- U(C<sub>2</sub>O<sub>4</sub>)<sub>2</sub>·2H<sub>2</sub>O (C2/c, No. 15): ML-HSE06 electronic permittivity 2.76
- monolayer tin monoxide supported on cobalt(0001): ML-r2SCAN+rVV10 unrelaxed work of separation 1.58 J/m²
- amorphous Ni61Zr39 oxide: ML-r2SCAN+rVV10 (remark: a learned potential made the glass) Young's modulus 123 GPa
- YSc9B8IrRh3 (P-6m2): ML-r²SCAN bulk modulus 138 GPa
- Sr<sub>2</sub>MgTeO<sub>6</sub> (R-3m, No. 166): ML-r²SCAN formation energy -2.48 eV/atom
- cubic lead selenide (100)/orthorhombic calcium scandate (001): ML-r2SCAN+rVV10 with HSE06 band edges valence offset (film less substrate) 2.46 eV
- La2O3 (C2/c): ML-HSE06 estimated band gap 5.07 eV
- FeZrF<sub>7</sub> (P4/mbm, No. 127), (211) facet, from the bulk band edges: ML-r2SCAN+U ionization energy 10.72 eV
- Zr<sub>2</sub>Pd (I4/mmm, No. 139): ML-r²SCAN phonon-limited resistivity at 300 K 20.6 μΩ cm
- Sr4Ru3O10 (I4/mmm): ML-r²SCAN shear modulus 83 GPa
- niobium(110) on a TiO2-ended cubic perovskite-structured strontium titanate (001) substrate: ML-r2SCAN+rVV10 with HSE06 band edges electron barrier 0.06 eV
- Co2Si on 4H-SiC(0001): ML-r2SCAN with HSE06 band edges (remark: this method failed a lab check) electron barrier 1.43 eV
- Ba<sub>6</sub>Si<sub>4</sub>NO<sub>3</sub> (P2/m, No. 10), neutral vacancy on the N sublattice, N-rich: ML-r2SCAN+rVV10 formation energy 2.36 eV
- YNi on ZnS(001): ML-r²SCAN interface energy -1.82 J/m²
- amorphous In43Al33Zn12Mg12 oxide: ML-r2SCAN+rVV10 (remark: a learned potential made the glass) formation energy -2.35 eV/atom
- CsRbHfO3 (C2/c), Rb on Cs's site: ML-HSE06 (remark: further charges may be stable) transition level above valence band (0/-1) 4.84 eV
- Si<sub>2</sub>As<sub>2</sub>O<sub>7</sub> (C2, No. 5), (001) facet: ML-r²SCAN surface energy 0.34 J/m2
- a-Pb<sub>18.3</sub>Bi<sub>12.4</sub>Te<sub>10.8</sub>O<sub>58.5</sub>: ML-r²SCAN (remark: a learned potential made the glass) static dielectric constant 20.8
- Na<sub>2</sub>Zr<sub>3</sub>N<sub>5</sub> (C2/m, No. 12), (010) facet: ML-r²SCAN adsorption energy of O by r2SCAN 0.08 eV
- interface of strontium zirconate with Ca<sub>0.5</sub>Pb<sub>0.5</sub>Hf<sub>0.25</sub>Ge<sub>0.75</sub>O<sub>3</sub>, strained to GdScO<sub>3</sub> (001): an ML model of a dielectric-dependent hybrid + SOC (remark: this method failed a lab check) hole barrier from the first layer into the second -1.46 eV
- Sn<sub>3</sub>Pt<sub>3</sub>Se<sub>4</sub> (I-43d, No. 220): ML-HSE06 estimated band gap 0.08 eV
- Hf2CuN (Cmcm), (101) surface: ML-r²SCAN surface energy 1.83 J/m2
- Ti<sub>4</sub>Cu<sub>2</sub>N<sub>5</sub> (P-3m1, No. 164): ML-r²SCAN shear modulus 113 GPa
- interface of lanthanum scandate with YLuO<sub>3</sub>, strained to LaScO<sub>3</sub> (001): an ML model of a dielectric-dependent hybrid + SOC (remark: this method failed a lab check) hole barrier from the first layer into the second -0.39 eV
- ordered GaMgAs<sub>1.5</sub>P<sub>0.5</sub> (C2, No. 5): ML-r2SCAN+rVV10 shear modulus 25.8 GPa
- tantalum(110) on a ThH2-structured diplatinum silicide (101) substrate: ML-r2SCAN+rVV10 (remark: this method failed a lab check) work of separation 4.08 J/m²
- Ti<sub>6</sub>MnCu<sub>4</sub>Cd<sub>2</sub> (I4/mmm, No. 139), (103) facet: ML-r²SCAN work function 3.93 eV
- niobium(110) on a Mo-ended A15-structured trimolybdenum silicide (110) substrate: ML-r2SCAN+rVV10 (remark: this method failed a lab check) work of separation 4.64 J/m²
- Au<sub>2</sub>SnAl<sub>3</sub> (P-3m1, No. 164): ML-r²SCAN plasma frequency 6.87 eV
- SrAgBi (P63/mmc): ML-r2SCAN+rVV10 formation energy -0.70 eV/atom
- NbSi2 on AlN(10-10): ML-r2SCAN with HSE06 band edges (remark: this method failed a lab check) electron barrier 2.32 eV
- trigonal BaMg<sub>2</sub>Bi<sub>2</sub>(0001)/cubic zinc selenide (110): ML-r2SCAN+rVV10 with HSE06 band edges valence offset (film less substrate) 1.61 eV